# Predictions of a model fitted to DFT (not first-principles results)

[ML-r2SCAN+U] CsCrS2O8 (C2/m): CBM effective mass = 8.1 m0